These calculated values have been blurred a little, so none is exact

Q: What does approximate HSE give for O on N's site next to Y on Al's site in wurtzite AlN (P63mc)?
A: The E_bind (positive = bound) for Fermi level at the conduction band minimum is 0.64 eV.